Calculated results with some random noise added

We ran approximate HSE06 on carbon on the oxygen site paired with a Cu_i interstitial in monoclinic HfO2 (P21/c) (remark: a level of C_O–Cu_i may be missing) and found that its transition level above valence band (0/-1) is 2.78 eV.

When the Ge_Al-V_Al pair in wurtzite AlN is calculated with approximate HSE06, the 0/-1 ionization level above the VBM is 1.47 eV.

We ran approximate HSE06 on Ge on the Al site paired with Mg in place of one Al atom in α-Al2O3 (remark: some electrons of Ge_Al–Mg_Al(-3) may be the host's own; some electrons of Ge_Al–Mg_Al(-4) may be the host's own) and found that its thermodynamic -3/-4 level above the valence band is 7.94 eV.

When substitutional Zr on the Ga sublattice beside substitutional C on the O sublattice in beta-Ga2O3 (C2/m) is calculated with approximate HSE06, the thermodynamic +1/-1 level above the valence band is 3.11 eV.

When the C_N-C_N pair in bulk hexagonal BN is calculated with approximate HSE06, the -1/-2 level, VBM-referenced is 4.19 eV.

When the In monovacancy with the Si_Ga substitutional defect as its nearest neighbour in InGaZnO4 (P2/m) (an ordered alloy) is calculated with approximate HSE06 (remark: Si_Ga–v_In(+2) can rearrange into a lower defect; the host may rearrange around Si_Ga–v_In(+2); a lower state of Si_Ga–v_In(+2) may be missing; Si_Ga–v_In(+1) can rearrange into a lower defect; the host may rearrange around Si_Ga–v_In(+1); Si_Ga–v_In can rearrange into a lower defect), the ε(+2/+1) referenced to the valence band edge is 0.16 eV.

When substitutional Ca on the Ga site paired with a single Be atom replacing Ga at nearest-neighbour distance in wurtzite GaN is calculated with approximate HSE06 (remark: the host may rearrange around Be_Ga–Ca_Ga(+1)), the transition level above valence band (+1/0) is 0.34 eV.

We ran approximate HSE06 on Te on the As site paired with a H interstitial in B3 AlAs (remark: Te_As–H_i(+2) is lower with its parts further apart) and found that its +2/0 level relative to the VBM is 0.64 eV.

We ran approximate HSE06 on the Ti_Si-N_i complex in 4H-SiC (P63mc) (remark: Ti_Si–N_i can rearrange into a lower defect) and found that its transition level above valence band (+2/+1) is 0.21 eV.

When the Ta_Hf-H_i pair in HfZrO4 (Pc) (an ordered alloy) is calculated with approximate HSE06, the 0/-1 thermodynamic level (from VBM) is 5.01 eV.

We ran approximate HSE06 on interstitial H in the first coordination shell of As substituting for Si in α-quartz SiO2 (P3221) (remark: As_Si–H_i(+2) is lower with its parts further apart) and found that its +2/0 level, VBM-referenced is 1.94 eV.

When interstitial C in diamond cubic Si (Fd-3m) is calculated with approximate HSE06, the transition level for +1/0 relative to the VBM is 0.68 eV.